Calculated results with some random noise added

{"formula": "monoclinic HfO2", "case": "one Si atom in place of a host Hf atom paired with the Si_Hf substitutional defect at nearest-neighbour distance", "xc": "approximate HSE06", "complex binding energy for total charge 0 [eV]": 0.45}
{"formula": "InP", "case": "Ru_i^+1, zinc-blende, unpaired electrons: 3", "xc": "approximate HSE06", "remark": "The search reached its limit of time before it had tried every likely hop, so a lower path is likelier than usual", "long-range migration barrier (in all three dimensions) [eV]": 0.87}
{"formula": "BAs", "sg": "F-43m", "case": "Be on interstitial sites in charge state +2, zinc-blende", "xc": "approximate r2SCAN", "migration barrier (in all three dimensions) [eV]": 1.2}
{"formula": "4H-SiC", "case": "Mg_Si-O_i complex", "xc": "approximate HSE06", "reaction energy gain for Mg_Si(-2) + O_i(0) → Mg_Si–O_i(-2) [eV]": 1.15}